These calculated values have been blurred a little, so none is exact

- c-Si, N on Si's site next to interstitial C: approximate HSE06 binding energy (Fermi level at the valence band's top) 2.72 eV
- alpha-quartz SiO2, phosphorus substituting for silicon paired with a missing oxygen atom: approximate HSE06 binding energy (attraction positive) for P_Si(+1) + v_O(0) → P_Si–v_O(+1) 0.92 eV
- hafnon, HfSiO4, nearest-neighbour configuration of one Si atom in place of a host Hf atom and the Ti_Hf substitutional defect: approximate HSE06 equilibrium binding energy at mid-gap 0.18 eV
- HfZrO4 (Pc), La on Hf's site next to La on Hf's site, an ordered alloy: approximate HSE06 (remark: the host may rearrange around La_Hf–La_Hf(+2); La_Hf–La_Hf can rearrange into a lower defect; the host may rearrange around La_Hf(+1)) binding energy (positive if they attract) (La_Hf(+1) + La_Hf(+1) → La_Hf–La_Hf(+2)) 0.68 eV